Machine-learning estimates, not calculations

I41md NbP(001) on P-4m2 Si3Ge(210) [diamond structure (310)] by ML-estimated r2SCAN+rVV10 (remark: this method failed a lab check: work of separation) => work of separation 3.36 J/m²